Surrogate-model predictions

crystal	space group	case	theory	result
MgO	Fm-3m	F at a site normally held by O next to the C_O substitutional defect	estimated HSE06	binding energy with the Fermi level at the conduction band's bottom 1.31 eV
wurtzite AlN	-	nearest-neighbor pair of substitutional W on the Al sublattice and a Ga_Al substitution	surrogate HSE06	binding energy for all-neutral constituents -0.02 eV
hafnon, HfSiO4	-	substitutional Cl on the O site and an extra H atom between lattice sites side by side	ML-estimated HSE06	neutral-state association energy 4.03 eV
alpha-quartz GeO2	P3121	Mg occupying one Ge site as a nearest neighbour of Fe occupying one Ge site	estimated HSE06	binding energy, neutral complex from neutral partners 1.33 eV
monoclinic ZrO2	-	substitutional La on the Zr sublattice next to P replacing an O atom	ML-estimated HSE06	fixed-charge binding energy for La_Zr(-1) + P_O(-1) → La_Zr–P_O(-2) -0.1 eV
α-quartz SiO2	-	substitutional Sr on the Si site and B substituting for Si on neighbouring sites	ML-predicted HSE06	complex binding energy with E_F at the valence band's top 1.62 eV
4H-SiC	-	C at an interstitial site next to Zn occupying one C site	ML-predicted HSE06	binding energy of the +2 complex 3.33 eV
wurtzite ZnO	P63mc	extra, interstitial Ni atom beside Te replacing an O atom	ML-estimated HSE06	energy lowering upon pairing, Te_O(0) + Ni_i(+1) → Te_O–Ni_i(+1) 0.29 eV
monoclinic HfO2	P21/c	C_O-Be_i pair	ML-HSE06	equilibrium binding energy at the host's own trapped hole's level -2.15 eV
bulk hexagonal BN	-	N_B-P_N complex	ML-predicted HSE06	binding energy associated with N_B(+1) + P_N(0) → N_B–P_N(+1) 2.81 eV
β-Si3N4	-	S on N's site next to interstitial Na	surrogate HSE06	energy lowering upon pairing, S_N(-1) + Na_i(+1) → S_N–Na_i(0) 1.43 eV
CuAu-type InGaAs2	-	complex of a Mn_Ga substitution and interstitial gallium, an ordered alloy	ML-predicted HSE06	Fermi-level-dependent binding energy at the valence band's top 1.39 eV
SiGe, ordered as zinc blende (the real alloy is random)	-	Co_Si-K_i pair	ML-estimated HSE06	pair binding energy at total charge +1 0.3 eV
Si2N2O	Cmc21	nearest-neighbour configuration of the Se_O substitutional defect and a vacancy on the Si sublattice	estimated HSE06	binding energy of the complex formed via Se_O(+2) + v_Si(+1) → Se_O–v_Si(+3) 6.6 eV
diamond cubic elemental silicon	No. 227	substitutional Zn impurity next to vanadium at an interstitial site	estimated HSE	binding energy (positive if they attract) (Fermi level at the valence band's top) 1.64 eV
α-Al2O3	-	nearest-neighbour pair of a single Zn atom replacing Al and the O_i defect	estimated HSE06	binding energy for E_F pinned at mid-gap 0.25 eV
cubic Y2O3	-	nearest-neighbor pair of a V_Y vacancy and a Li atom occupying an Y site	estimated HSE06	binding energy (positive if they attract) (Li_Y(-2) + v_Y(-3) → Li_Y–v_Y(-5)) -1.4 eV
InGaZnO4	P2/m	first-neighbour pair formed by substitutional W on the Ga site and the F-on-O substitution, an ordered alloy	ML-predicted HSE06	binding energy with pair and constituents neutral -0.38 eV
wurtzite GaN	-	F_N-Nb_Ga complex	ML-HSE06	stabilization energy of the pair in F_N(0) + Nb_Ga(0) → F_N–Nb_Ga(0) 0.91 eV
2H-WS2	P63/mmc	O substituting for S beside substitutional Li on the W sublattice	estimated HSE06	binding energy for E_F pinned at the valence band's top 0.79 eV
zinc-blende InP	-	single Cd atom replacing In and Mo on the In sublattice on neighbouring sites	estimated HSE06	binding energy associated with Cd_In(-1) + Mo_In(+3) → Cd_In–Mo_In(+2) 0.79 eV
cubic diamond (C)	-	Sb_C substitutional defect paired with interstitial H at nearest-neighbour distance	surrogate HSE06	binding energy (positive if they attract) (Sb_C(+1) + H_i(+1) → Sb_C–H_i(+2)) -0.68 eV
zinc-blende GaP	-	nearest-neighbour pair of one Cl atom in place of a host P atom and H at an interstitial site	ML-predicted HSE06	fixed-charge binding energy for Cl_P(+1) + H_i(-1) → Cl_P–H_i(0) 1.22 eV
cubic GaAs	-	Sc on Ga's site next to Sn on Ga's site	ML-HSE06	reaction energy gain for Sc_Ga(0) + Sn_Ga(+1) → Sc_Ga–Sn_Ga(+1) 0 eV
Hf0.5Zr0.5O2 in hafnia's polar orthorhombic form, with Hf and Zr in alternate (001) planes	-	substitutional Be on the Zr site and Ti occupying one Zr site side by side	estimated HSE06	energy released by the reaction Be_Zr(-1) + Ti_Zr(0) → Be_Zr–Ti_Zr(-1) 0.27 eV
beta-Ga2O3	-	1NN complex of Sc at a site normally held by Ga with Br on the O sublattice	surrogate HSE06	pair binding energy (Br_O(+1) + Sc_Ga(0) → Br_O–Sc_Ga(+1)) -0.11 eV
anatase TiO2	I41/amd	C interstitial beside La in place of one Ti atom	ML-HSE06	binding energy in the neutral charge state 2.86 eV
bixbyite In2O3	Ia-3	As-on-O substitution and the Ga_In substitutional defect side by side	surrogate HSE06	binding energy (positive if they attract) (As_O(0) + Ga_In(0) → As_O–Ga_In(0)) 0.77 eV
zircon (ZrSiO4)	-	one Mg atom in place of a host Zr atom paired with P occupying one Si site at nearest-neighbour distance	ML-HSE06	binding energy (Fermi level at the valence band's top) 0.06 eV
zinc-blende ZnTe	-	Ag on Zn's site next to interstitial Na	surrogate HSE06	energy lowering upon pairing, Ag_Zn(-1) + Na_i(+1) → Ag_Zn–Na_i(0) 0.5 eV
fluorite CeO2	-	Ti_Ce-Cl_i pair	ML-HSE06	complex binding energy with E_F at mid-gap 0.96 eV
zinc-blende ZnS	F-43m	I_S substitution beside Hf substituting for Zn	ML-HSE06	binding energy (positive if they attract) (Fermi level at the conduction band's bottom) 0.68 eV